According to ML-r2SCAN+rVV10 with HSE06 band edges, V(110) on a PbF₂(111) substrate has a barrier height ΦBn of 2.2 eV.

At the ML-HSE06 level, an Al₃Sr₉Te₆As₁₃(010) slab [No. 64] (from the bulk band edges) shows an ionization potential (IP) of 4.3 eV.

At the ML model of the study of a defect (r2SCAN, against HSE06's band edges) level, a H interstitial defect (Hᵢ) in copper beryllium gallium telluride CuBe₂GaTe₄ [No. 7] (remark: further charges may be stable) shows a defect formation energy E_f (EF at midgap, most favorable chemical potentials) of 1.8 eV.

At the ML-PBEsol+SOC level, the gold bismuth selenide Au₃BiSe₄ [No. 121] shows a room-temperature resistivity of 105 μΩ·cm.

At the ML-r2SCAN+rVV10 level, the NbS₂–ML h-BN interface shows an unrelaxed work of adhesion of 0.3 J/m².

According to ML-r2SCAN+U, MgSbV2O6 [P1] (remark: without LO-TO splitting) has a maximum zone-center phonon frequency (no LO-TO splitting) of 652 cm-1.

According to ML-r2SCAN, FeNb15N16 [Fmm2] has an E_form of -1.2 eV atom⁻¹.

At the ML-r2SCAN level, the manganese zinc germanide MnZnGe [No. 62] shows a predicted energy band gap of 0.0 eV.

According to ML-r2SCAN+rVV10 with HSE06 band edges, W(110) on a LaOCl(001) substrate has a barrier height ΦBn of 1.6 eV.

At the ML-r2SCAN level, Bi-Ge-W-O glass (cation ratio Bi:Ge:W = 60:30:10) (remark: a learned potential made the glass) shows a low-frequency dielectric constant of 20.

According to ML-r2SCAN, HfMgSb₂O₈ [No. 71] has a rigidity modulus of 103 GPa.

According to ML-r2SCAN, Cs3P6N11 [P4132] (at 300 K) has a lattice contribution to thermal conductivity in the isotopically pure limit of 3.2 W m-1 K-1.